Surrogate-model predictions

Calculations on δ-NbN (100) on a Cr3Si (100) substrate with estimated r2SCAN+rVV10 yield a work per unit area to separate the interface into two free surfaces of 4.05 J m-2.

Calculations on CsAu (110) on a ScNbO4 (110) substrate with estimated r2SCAN+rVV10 yield a work per unit area to separate the interface into two free surfaces of 0.49 J m-2.

Calculations on CaSnF6 (01-12) on a Rb2Se (110) substrate with estimated r2SCAN+rVV10 yield a work per unit area to separate the interface into two free surfaces of 0.5 J m-2.

Calculations on Sc (0001)/TiN (110) (rock salt type) with estimated r2SCAN+rVV10 (remark: this method has passed no lab check, and failed one on pairs that react) yield a reversible work per unit area to separate the interface into two free surfaces of 4.05 J m-2.